Estimated by a model fitted to DFT

ML-estimated r²SCAN+rVV10 run on tetragonal Sn(101) deposited on orthorhombic RuP2(010) (remark: this method failed a lab check: work of separation) finished: work of separation = 1.47 J/m²
ML-estimated r²SCAN+rVV10 run on Fm-3m LaMg3(111) on P63/mmc MoS2(0001) (remark: this method failed a lab check: work of separation) finished: work of separation = 1.19 J/m²
ML-estimated r²SCAN+rVV10 run on hexagonal LiPd(10-10) deposited on tetragonal PbTiO3(100) (remark: this method failed a lab check: work of separation) finished: work of separation = 2.05 J/m²
ML-estimated r²SCAN+rVV10 run on zircon-type HfSiO4(110) deposited on hexagonal MoTe2(0001) finished: work of separation = 0.32 J/m²
ML-estimated r²SCAN+rVV10 run on Im-3m Na(110) on I4/mcm CoSn2(100) finished: work of separation = 1.3 J/m²
ML-estimated r²SCAN+rVV10 run on tetragonal MgH2(110) deposited on hexagonal YCuO2(11-22) finished: work of separation = 1.12 J/m²
ML-estimated r²SCAN+rVV10 run on hexagonal Nb3S4(10-10) deposited on cubic CsPbBr3(110) (remark: this method failed a lab check: work of separation) finished: work of separation = 0.93 J/m²
ML-estimated r²SCAN+rVV10 run on Ca(111) on SiC(11−20) (4H structure) (remark: this method failed its lab check) finished: work of separation = 2.47 J/m²
ML-estimated r²SCAN+rVV10 run on bcc K(100) deposited on tetragonal Nb3Si(100) finished: work of separation = 0.92 J/m²
ML-estimated r²SCAN+rVV10 run on tetragonal CaHCl(001) deposited on orthorhombic Sb2S3(100) finished: work of separation = 0.22 J/m²
ML-estimated r²SCAN+rVV10 run on rhombohedral LiPb(11-20) deposited on body-centered tetragonal In(001) finished: work of separation = 0.86 J/m²
ML-estimated r²SCAN+rVV10 run on cubic BaSnO3(110) deposited on rhombohedral Ca2PI(0001) finished: work of separation = 0.34 J/m²
ML-estimated r²SCAN+rVV10 run on orthorhombic Pd3B(010) deposited on hexagonal SrPd5(0001) finished: work of separation = 2.94 J/m²
ML-estimated r²SCAN+rVV10 run on hexagonal TiSe(10-10) deposited on rhombohedral Ga2O3(10-11) (remark: this method failed a lab check: work of separation) finished: work of separation = 1.23 J/m²
ML-estimated r²SCAN+rVV10 run on C49 ZrSi2(010) deposited on orthorhombic Mo2C(101) finished: work of separation = 4.57 J/m²
ML-estimated r²SCAN+rVV10 run on Ce(001)/WO2(100) (tugarinovite structure) (remark: this method has passed no lab check, and failed one on pairs that react) finished: work of separation = 2.7 J/m²
ML-estimated r²SCAN+rVV10 run on TiSi2(001) [Fddd] deposited on C40 NbGe2(0001) finished: work of separation = 4.33 J/m²
ML-estimated r²SCAN+rVV10 run on Cmcm YGe3(010) on Cmcm Pd3Te2(021) finished: work of separation = 2.69 J/m²
ML-estimated r²SCAN+rVV10 run on La(001)/ZnWO4(010) (wolframite structure) (remark: this method failed a lab check: a work of adhesion's change between two substrates) finished: work of separation = 1.9 J/m²
ML-estimated r²SCAN+rVV10 run on cubic YPd3(111) deposited on tetragonal PdHg(110) finished: work of separation = 2.56 J/m²
ML-estimated r²SCAN+rVV10 run on ε-GaSe(0001) deposited on rhombohedral Al4C3(0001) finished: work of separation = 0.32 J/m²
ML-estimated r²SCAN+rVV10 run on D03 LaMg3(111) deposited on CsCl-type NdZn(110) finished: work of separation = 1.81 J/m²
ML-estimated r²SCAN+rVV10 run on CsCl-type NdHg(100) deposited on tetragonal NaMgAs(101) (remark: this method failed a lab check: work of separation) finished: work of separation = 1.2 J/m²
ML-estimated r²SCAN+rVV10 run on cubic Ca(110) deposited on marcasite-type OsSb2(110) (remark: this method failed a lab check: work of separation) finished: work of separation = 2.11 J/m²
ML-estimated r²SCAN+rVV10 run on stannite Cu2CdGeTe4(001) deposited on tetragonal LaOBr(001) finished: work of separation = 0.34 J/m²
ML-estimated r²SCAN+rVV10 run on cubic ZrRh3(100) deposited on tetragonal PdS(001) (remark: this method failed a lab check: work of separation) finished: work of separation = 3.25 J/m²
ML-estimated r²SCAN+rVV10 run on antiperovskite K3OI(110) deposited on tetragonal InGaAs2(100) [zincblende (110)] finished: work of separation = 0.33 J/m²
ML-estimated r²SCAN+rVV10 run on tetragonal Hf3Si2(110) deposited on orthorhombic Ca2Si(001) (remark: this method failed a lab check: work of separation) finished: work of separation = 2.09 J/m²
ML-estimated r²SCAN+rVV10 run on Ga(010)/LaAlO3(11−20) (rhombohedral perovskite structure) (remark: this method failed a lab check: a work of adhesion's change between two substrates) finished: work of separation = 1.02 J/m²
ML-estimated r²SCAN+rVV10 run on cubic YZn(110) deposited on fcc Al(100) finished: work of separation = 2.32 J/m²
ML-estimated r²SCAN+rVV10 run on Pm-3m TmAu(110) on Fm-3m NaH(100) (remark: this method failed a lab check: work of separation) finished: work of separation = 0.82 J/m²
ML-estimated r²SCAN+rVV10 run on Heusler Co2MnGe(111) deposited on cubic Cs2SnCl6(110) (remark: this method failed a lab check: work of separation) finished: work of separation = 1.11 J/m²